- rhombohedral IrZr<sub>14</sub>Na<sub>6</sub>N<sub>23</sub>(10-14) slab [R-3m]: ML-RPBE *CO adsorption energy ΔE from RPBE -1.68 eV
- tetragonal RuNi<sub>3</sub>Sc<sub>4</sub>(104) slab [P4/mmm]: ML-RPBE N adsorption energy (RPBE) -1.54 eV
- hexagonal Al<sub>4</sub>Nb<sub>5</sub>(11-22) slab [P6<sub>3</sub>/mcm]: an ML model of the study of adsorption in HSE06 (starting from r²SCAN's structures) DFT-HSE06 adsorption energy of atomic hydrogen -1.22 eV
- hexagonal Pd<sub>9</sub>V<sub>2</sub>Sc(10-10) slab [P6<sub>3</sub>/mmc]: ML-RPBE H adsorption energy (RPBE) -0.42 eV
- trigonal Ti<sub>3</sub>Np<sub>6</sub>Ra<sub>2</sub>N<sub>17</sub>(10-12) slab [P-3m1]: ML-RPBE O adsorption energy (RPBE) 0.51 eV
- cubic Pd<sub>6</sub>La<sub>2</sub>Ge(111) slab [Fm-3m]: ML-RPBE *CO adsorption energy ΔE from RPBE -0.90 eV
- orthorhombic Ni<sub>5</sub>Co<sub>4</sub>La<sub>2</sub>Ge<sub>3</sub>(011) slab [Pmc2<sub>1</sub>]: ML-DFT (r2SCAN) O adsorption energy (r2SCAN) -1.67 eV
- Th4U5AgHgMo [Pmm2], (100) surface: ML-DFT (r2SCAN) H<sub>2</sub>O adsorption energy (r2SCAN) -0.73 eV